Machine-learning estimates, not calculations

formula & theory & remark & work of separation [J/m²] \\
\hline
MnPt (001) (P4/mmm)/BaSnO3 (110) (Pm-3m) interface & ML-estimated r2SCAN+rVV10 & this method failed a lab check: work of separation & 2.3 \\
NbN (100) (Fm-3m)/Cu2CdSiTe4 (001) (I-42m) interface & ML-estimated r2SCAN+rVV10 & this method failed a lab check: work of separation & 1 \\
Fm-3m Al(110) on Pm-3m CsPbF3(110) & ML-estimated r2SCAN+rVV10 & this method failed a lab check: work of separation & 0.8 \\
Fd-3m ZrW2(110) on F-43m ScNiBi(110) & ML-estimated r2SCAN+rVV10 & this method failed a lab check: work of separation & 3.2 \\
Pa (101) (I4/mmm)/ScNbO4 (110) (P2/c) interface & ML-estimated r2SCAN+rVV10 & this method failed a lab check: work of separation & 2.7 \\
NbN (100) (Fm-3m)/Tl2O (0001) (R-3m) interface & ML-estimated r2SCAN+rVV10 & this method failed a lab check: work of separation & 0.9 \\
Ho2O2Se (01-11) (P-3m1)/ThCu2P2 (10-11) (P-3m1) interface & ML-estimated r2SCAN+rVV10 & - & 1.2 \\
ThN (100) (Fm-3m)/Ni3Se2 (10-11) (R32) interface & ML-estimated r2SCAN+rVV10 & - & 2 \\